These calculated values have been blurred a little, so none is exact

## monoclinic HfO2, Y_Hf-W_Hf associate
approximate HSE06 results
E_bind for E_F at midgap (energy cost of separating the pair): 0.44 eV

## ZnO, Li_i-Cu_Zn associate
approximate HSE06 results
E_bind for Cu_Zn^0 + Li_i^+1 → (Cu_Zn–Li_i)^+1 (energy cost of separating the pair): 0.34 eV

## 4H-SiC [P63mc], Mg_Si-Be_Si associate
approximate HSE06 results
E_bind for Be_Si^-2 + Mg_Si^-1 → (Be_Si–Mg_Si)^-3 (energy cost of separating the pair): -0.2 eV

## beta-Ga2O3 [C2/m], Hf on Ga's site next to Si on Ga's site
approximate HSE06 results
E_bind for neutral pair from neutral constituents (energy cost of separating the pair): -0.06 eV